Estimated by a model fitted to DFT

[ML-estimated r2SCAN] SiC in P63mc, Bi migration by the vacancy mechanism, 4H, on C's site, paired with a vacancy of C, charge +1: kinetic barrier to long-range diffusion = 6.15 eV
[ML-predicted HSE06] zinc-blende InP, missing phosphorus atom beside chlorine at a phosphorus site (remark: shallow levels aren't counted): depth of the +3/+1 level below the CBM = 0.86 eV
[surrogate r2SCAN] BeO in P63mc, Ga(i)(+1), wurtzite: migration barrier = 0.9 eV
[ML-predicted HSE06] zinc-blende CdTe in F-43m, Fe_Cd-P_Te complex: reaction energy gain for Fe_Cd(+1) + P_Te(-1) → Fe_Cd–P_Te(0) = 0.47 eV
[ML-estimated HSE06] zinc-blende GaAs, single Si atom replacing Ga with Se on the As sublattice as its nearest neighbour (remark: shallow levels aren't counted): energy of the +2/0 transition above the valence band top = 1.11 eV
[ML-r2SCAN] C54 TiSi2, Au_Si-V_Si pair: migration barrier = 1.25 eV
[estimated HSE06] α-Al2O3, B replacing an Al atom paired with Mg on the Al site: Fermi-level-dependent binding energy at mid-gap = 0.21 eV
[surrogate HSE06] periclase (MgO), Al in place of one Mg atom paired with La at a Mg site: binding energy of the 0 complex = 0.16 eV
[surrogate r2SCAN] SrTiO3 in I4/mcm, F migration by the interstitial mechanism, tetragonal, charge +1: activation energy for migration = 1.74 eV
[surrogate HSE06] cubic BAs in F-43m, complex of Cu at a B site and Si replacing a B atom: pair binding energy at total charge -1 = 0.87 eV
[ML-predicted HSE06] polar orthorhombic HfO2, F on O's site next to K on Hf's site: pair binding energy at total charge +2 = 0.51 eV
[ML-predicted HSE06] diamond-cubic Ge in Fd-3m, B_Ge-Cl_Ge complex (remark: shallow levels aren't counted): +1/0 thermodynamic level below the CBM = 0.26 eV
[ML-predicted HSE06] α-quartz SiO2 in P3221, substitutional Sb on the Si site as a nearest neighbour of Zn at a site normally held by Si: binding energy (positive if they attract) (Sb_Si(+1) + Zn_Si(-2) → Sb_Si–Zn_Si(-1)) = 2.2 eV
[ML-predicted HSE06] monoclinic Ga2O3, single Mo atom replacing Ga adjacent to the O monovacancy: stabilization energy of the pair in Mo_Ga(+1) + v_O(0) → Mo_Ga–v_O(+1) = 0.3 eV
[ML-estimated HSE06] α-CaF2, Sc_Ca-Ca_i complex: binding energy (positive if they attract) (Sc_Ca(-1) + Ca_i(+1) → Sc_Ca–Ca_i(0)) = 1.45 eV
[estimated HSE06] bixbyite Y2O3, N_O-Sb_Y pair (remark: shallow levels aren't counted): +5/+4 level relative to the VBM = 0.75 eV
[surrogate HSE06] cubic BN, Ca on B's site next to Mn on B's site: binding energy (Fermi level at the valence band's top) = 0.6 eV
[ML-estimated HSE06] rutile GeO2 in P42/mnm, lithium in place of one germanium atom paired with antimony at a germanium site (remark: shallow levels aren't counted): +2/+1 thermodynamic level (from VBM) = 0.15 eV
[estimated r2SCAN] Ni in Fm-3m, oxygen hopping via vacancies, fcc, on Ni's site, paired with a vacancy of Ni: migration barrier = 1 eV
[ML-estimated r2SCAN] Si in Fd-3m, interstitial Ni in the +1 charge state, diamond-cubic: long-range migration barrier = 0.19 eV
[surrogate HSE06] zinc-blende GaP, Cl_P substitution paired with a Ni_i interstitial (remark: shallow levels aren't counted): +2/+1 level below the conduction band minimum = 0.92 eV
[surrogate HSE06] B4 ZnO, single Na atom replacing Zn adjacent to Na at a site normally held by Zn: complex binding energy with E_F at mid-gap = -0.56 eV
[ML-HSE06] hafnon, HfSiO4, substitutional Ga on the Hf site next to the H interstitial (remark: shallow levels aren't counted): +1/0 ionization level above the VBM = 0.18 eV
[ML-predicted HSE06] wurtzite GaN, W on Ga's site next to interstitial Fe (remark: shallow levels aren't counted): position of the +2/+1 level above the VBM = 1.98 eV
[surrogate r2SCAN] diamond, Mn on the C site paired with a C vacancy, q = -1: migration enthalpy = 7.43 eV
[ML-predicted HSE06] Hf0.5Zr0.5O2 in hafnia's polar orthorhombic form, with Hf and Zr in alternate (001) planes, substitutional W on the Zr site paired with La substituting for Zr at nearest-neighbour distance: fixed-charge binding energy (q = -3) = 0.01 eV
[ML-HSE06] wurtzite AlN, Sn occupying one Al site directly beside S substituting for N: binding energy for all-neutral constituents = 2.07 eV
[ML-HSE06] bixbyite In2O3, Ti on In's site next to interstitial N (remark: shallow levels aren't counted): ε(+2/+1) − E_V = 1.59 eV
[ML-HSE06] cubic Sc2O3 in Ia-3, Mo_Sc-Li_i complex: Fermi-level-dependent binding energy at the conduction band's bottom = 0.83 eV
[surrogate HSE06] rutile SnO2, complex of Li at a Sn site and a Cl atom at an interstitial site (remark: shallow levels aren't counted): transition level above valence band (+1/0) = 0.56 eV
[ML-HSE06] GaSb in F-43m, Zr_Ga with a neighbouring V_Ga carrying total charge -1, zinc-blende: migration enthalpy = 2.06 eV
[ML-estimated HSE06] beta-Si3N4, nearest-neighbour configuration of the O_N substitutional defect and Sr occupying one Si site (remark: shallow levels aren't counted): transition level above valence band (+2/+1) = 0.02 eV